Rough figures, taken from calculations and perturbed at random

[approximate r2SCAN meta-GGA] SnO2 in P4_2/mnm, W hopping between interstitial positions, rutile, +3 charge state, unpaired electrons: 1 (remark: r2SCAN's barrier changed by +0.36 eV from the smaller supercell to the larger, so it may not be converged in the cell's size; In r2SCAN, at the lowest form, a mostly filled level lies 0.40 eV above the host's conduction edge, so with that method's gap the defect may not hold this charge there): barrier to migration along the (0 0 1) plane = 1.99 eV
[approximate HSE06 hybrid DFT] monoclinic ZrO2, Ge_{Zr}–Ca_{Zr} center (remark: the host may rearrange around Ca_Zr–Ge_Zr(0); the host may rearrange around Ca_Zr(0)): association energy for neutral pair from neutral constituents (positive if bound) = 0.71 eV
[approximate HSE06 hybrid DFT] 4H-SiC in P63mc, Mg on Si's site next to interstitial C (remark: Mg_Si–C_i(+2) can rearrange into a lower defect; Mg_Si–C_i can rearrange into a lower defect): association energy for E_F at the VBM (positive if bound) = 2.1 eV
[approximate HSE06 hybrid DFT] InGaZnO4 in P2/m, H_{i}–N_{O} center, an ordered alloy (remark: N_O–H_i(+5) may not be converged; N_O(+4) may not be converged): association energy for N_{O}^4+ + H_{i}^+ ⇌ (N_{O}-H_{i})^5+ (positive if bound) = -1.79 eV